Approximate values: calculated results with some random noise added.

Approximate r²SCAN puts the metastable transition level above valence band (-1/-2) for La on Hf's site next to P on Si's site in HfSiO4 (I41/amd) at about 4.49 eV.
The short answer is that the approximate HSE metastable transition level above valence band (+7/+6) for the C_O–Ti_Al complex in corundum (Al2O3) (remark: C_O–Ti_Al(+7) may not be converged; the host may rearrange around C_O–Ti_Al(+7)) is 1.3 eV.
Modelling the Sc_Mg–H_i complex in rock-salt MgO with approximate HSE, one finds that the metastable transition level above valence band (+2/+1) is 5.13 eV.
Approximate r²SCAN predicts the metastable transition level above valence band (+3/+2) for Ti on Si's site next to a vacancy of N in β-Si3N4 (P63/m) to be about -0.08 eV.
Q: What is the approximate r²SCAN metastable transition level above valence band (+2/+1) for the Al_Ga–N_O complex in beta-Ga2O3 (C2/m, no. 12)? A: about -0.7 eV.
Using approximate HSE, we find that the metastable transition level above valence band (+1/0) for the Ge_Al–Ge_Al complex in w-AlN is 3.93 eV.
The entry for the C_O–H_i complex in ordered Hf0.5Zr0.5O2 (Pc, no. 7, alloy with ordered site occupancy) records the approximate HSE metastable transition level above valence band (+6/+5) as 1.1 eV.
The value we adopt for the approximate r²SCAN metastable transition level above valence band (0/-1) of Ge on La's site next to Hf on La's site in hexagonal La2O3 (P-3m1) (remark: the host may rearrange around Ge_La–Hf_La(0)) is 3.6 eV.
This section concerns interstitial H in ZnTe (F-43m), whose metastable transition level above valence band (+1/0) in approximate HSE is 1.61 eV.
In the case of the C_Al–Vac_O complex in α-Al2O3 (R-3c, no. 167) (remark: C_Al–v_O can rearrange into a lower defect), the metastable transition level above valence band (+2/+1) from approximate HSE is about 2.58 eV.
Our approximate r²SCAN estimate of the metastable transition level above valence band (-1/-2) for the N_O–H_i complex in sinoite (Si2N2O) is 3.84 eV.
Within approximate HSE, the metastable transition level above valence band (+1/0) for the P_Si–Vac_N complex in beta-Si3N4 (remark: P_Si–v_N can rearrange into a lower defect) comes to 1.84 eV.
Q: What is the approximate r²SCAN metastable transition level above valence band (-3/-4) for the P_Si–H_i complex in hafnon (HfSiO4) (remark: some electrons of P_Si–H_i(-4) may be the host's own)? A: 4.98 eV.
The approximate r²SCAN value of the metastable transition level above valence band (-3/-4) for the Vac_Ge–Vac_O complex in alpha-quartz GeO2 (remark: the host may rearrange around v_Ge–v_O(-4); v_Ge–v_O(-4) may not be converged; v_Ge–v_O can rearrange into a lower defect) is about 4.35 eV.
For the C_O–Cu_i complex in baddeleyite-type HfO2 (remark: C_O–Cu_i(+5) may not be converged; a level of C_O–Cu_i may be missing), the metastable transition level above valence band (+6/+5) at the approximate HSE level of theory is about 1.6 eV.
We consider the Ca_La–N_O complex in rhombohedral LaAlO3 (remark: the host may rearrange around Ca_La–N_O(+1); the host may rearrange around Ca_La–N_O(0)), for which the approximate r²SCAN metastable transition level above valence band (+1/0) is 0.74 eV.
